Surrogate-model predictions for materials that may not exist (not first-principles results):

With ML-r²SCAN+rVV10, we obtain for amorphous B13Te87 (remark: a learned potential made the glass) an energy of formation of 0.09 eV/atom.
With ML-r²SCAN+rVV10, we obtain for amorphous Si60Zr40 oxide (remark: a learned potential made the glass) an energy of formation of -3.20 eV/atom.
Calculations on Co0.72B0.16Si0.12 metallic glass with ML-r2SCAN meta-GGA (remark: a learned potential made the glass) yield an energy of formation of -0.04 eV/atom.
With ML-r²SCAN+rVV10, we obtain for a-Al0.87Zn0.13O1.44 (remark: a learned potential made the glass) an energy of formation of -3.05 eV/atom.
With ML-r²SCAN+rVV10, we obtain for a-Si0.66Nb0.28B0.06 (mass density 2.183 g cm⁻³) (remark: a learned potential made the glass) an energy of formation of 0.06 eV/atom.
Calculations on amorphous zirconium lutetium oxynitride (Zr0.75Lu0.25O0.75N0.75) with ML-r²SCAN+rVV10 (remark: a learned potential made the glass) yield an energy of formation of -2.67 eV/atom.
Calculations on a-As0.41Se0.36Y0.23 with ML-r²SCAN+rVV10 (remark: a learned potential made the glass) yield an energy of formation of -0.86 eV/atom.
With ML-r2SCAN meta-GGA, we obtain for Co0.63B0.28Si0.09 metallic glass (remark: a learned potential made the glass) an energy of formation of -0.07 eV/atom.
With ML-r²SCAN+rVV10, we obtain for a-Se0.37Sb0.23La0.2As0.2 (remark: a learned potential made the glass) an energy of formation of -0.75 eV/atom.
With ML-r²SCAN+rVV10, we obtain for amorphous aluminum zirconium oxynitride (Al0.96Zr0.04O1.105N0.276) (remark: a learned potential made the glass) an energy of formation of -2.82 eV/atom.
With ML-r²SCAN+rVV10, we obtain for amorphous In76Mg24 oxide (remark: a learned potential made the glass) an energy of formation of -1.98 eV/atom.
Calculations on amorphous Y40Si35Cu25 oxynitride with 35% N with ML-r²SCAN+rVV10 (remark: a learned potential made the glass) yield an energy of formation of -2.45 eV/atom.
With ML-r²SCAN+rVV10, we obtain for amorphous Si59C41 at 2.515 g/cm³ (remark: a learned potential made the glass) an energy of formation of 0.27 eV/atom.
Calculations on amorphous silicon-nitrogen-hydrogen (43 at.% Si, 25 at.% N and 32 at.% H, mass density 2.821 g cm⁻³) with ML-r²SCAN+rVV10 (remark: a learned potential made the glass) yield an energy of formation of -0.28 eV/atom.
Calculations on amorphous Fe66Co12Ge22 with ML-r2SCAN meta-GGA (remark: a learned potential made the glass) yield an energy of formation of 0.03 eV/atom.
With ML-r²SCAN+rVV10, we obtain for amorphous silicon-nitrogen-hydrogen (39 at.% Si, 42 at.% N and 19 at.% H, mass density 2.370 g cm⁻³) (remark: a learned potential made the glass) an energy of formation of -0.77 eV/atom.
With ML-r²SCAN+rVV10, we obtain for a-Ge0.46As0.27Te0.27 (remark: a learned potential made the glass) an energy of formation of 0.10 eV/atom.
Calculations on a-Ti0.47Hf0.44Si0.09Ox with ML-r²SCAN+rVV10 (remark: a learned potential made the glass) yield an energy of formation of -3.45 eV/atom.
With ML-r²SCAN+rVV10, we obtain for Zr0.6Al0.33C0.07 metallic glass (mass density 2.254 g cm⁻³) (remark: a learned potential made the glass) an energy of formation of -0.19 eV/atom.
With ML-r²SCAN+rVV10, we obtain for a-Al0.74Nb0.15Sc0.11O1.65 (remark: a learned potential made the glass) an energy of formation of -3.22 eV/atom.
With ML-r²SCAN+rVV10, we obtain for a-Hf0.43Ge0.39P0.18O2.09 (remark: a learned potential made the glass) an energy of formation of -2.68 eV/atom.
Calculations on amorphous Ge39Si27S29Se5 with ML-r²SCAN+rVV10 (remark: a learned potential made the glass) yield an energy of formation of -0.12 eV/atom.
With ML-r²SCAN+rVV10, we obtain for amorphous Sb62Si38 oxide (remark: a learned potential made the glass) an energy of formation of -1.98 eV/atom.
Calculations on amorphous Fe82Si13Ni5 with ML-r2SCAN meta-GGA (remark: a learned potential made the glass) yield an energy of formation of 0.00 eV/atom.